Surrogate-model predictions

When the (I_O–Ca_In) defect complex in bixbyite indium oxide (Ia-3) is calculated with surrogate hybrid DFT (HSE06), the binding energy (Fermi level at the host's own trapped hole's level, isolated defects minus complex) is 1.33 eV.